Estimates from a network trained on simulations (not calculations).

- BaSbCr4 (No. 12), (0 1 0) face: ML-r2SCAN meta-GGA surface energy 0.8 J m-2
- La5Ge3 (No. 193), (10-12) face: ML-r²SCAN+rVV10 surface energy 0.9 J m-2
- In5Pb (No. 65), (0 2 1) face: ML-r2SCAN meta-GGA surface energy 0.3 J m-2
- W3Se5S5 (No. 4), (0 0 1) face: ML-r²SCAN+rVV10 surface energy 0.1 J m-2
- ZrSnSi2O7 (No. 5), (0 5 1) face: ML-r2SCAN meta-GGA surface energy 0.9 J m-2
- GeSeTe (No. 24), (0 1 0) face: ML-r²SCAN+rVV10 surface energy 0.4 J m-2
- Sr26ThMg27Se9 (P3m1), (0001) surface: ML-r2SCAN meta-GGA surface energy 0.5 J m-2
- La2Al3Si2 (No. 12), (0 0 1) face: ML-r2SCAN meta-GGA surface energy 1.0 J m-2
- MgNb2Ru3 (No. 123), (0 0 1) face: ML-r2SCAN meta-GGA surface energy 1.9 J m-2
- La2AgAlS5 (No. 36), (1 1 0) face: ML-r2SCAN meta-GGA surface energy 0.6 J m-2
- B2OS2 (No. 194), (0001) face: ML-r2SCAN meta-GGA surface energy 0.1 J m-2
- Se4C4 (No. 15), (0 0 1) face: ML-r²SCAN+rVV10 surface energy 0.1 J m-2
- BaSrHf2O6 (No. 123), (1 1 3) face: ML-r2SCAN meta-GGA surface energy 1.4 J m-2
- ScCa2Al2Si2 (Immm), (112) surface: ML-r2SCAN meta-GGA surface energy 1.0 J m-2
- Mn15Sn4WO40 (No. 1), (0 1 0) face: ML-r2SCAN meta-GGA surface energy 1.0 J m-2
- Li4MgSi (P-3m1), (0001) surface: ML-r2SCAN meta-GGA surface energy 0.5 J m-2
- NiRh6Pt5 (No. 71), (1 0 1) face: ML-r2SCAN meta-GGA surface energy 2.2 J m-2
- Nb16Te7Pt2Se14S (No. 6), (0 0 1) face: ML-r2SCAN meta-GGA surface energy 0.2 J m-2
- Mg7Be4CdSb8 (No. 99), (1 0 1) face: ML-r2SCAN meta-GGA surface energy 0.5 J m-2
- IrAu2Sn4 (No. 12), (2 0 -1) face: ML-RPBE surface energy 0.5 J m-2
- Ca12UGa9N19 (P-1), (001) surface: ML-r2SCAN meta-GGA surface energy 1.2 J m-2
- NaMgPd6Pt (No. 216), (3 3 1) face: ML-r2SCAN meta-GGA surface energy 1.4 J m-2
- Ti3NbC4 (No. 139), (1 0 1) face: ML-r2SCAN meta-GGA surface energy 3.1 J m-2
- Cd2TiZr2O8 (C2/m), (31-1) surface: ML-r2SCAN meta-GGA surface energy 0.8 J m-2